Estimated by a model fitted to DFT

ZrS (001) [P4/nmm]/W (110) [Im-3m] junction; ML-r2SCAN+rVV10; work of separation 2.1 J/m²
Mo3B2 (201) [P4/mbm]/WN (10-10) [P-6m2] junction; ML-r2SCAN+rVV10; work of separation 2.6 J/m²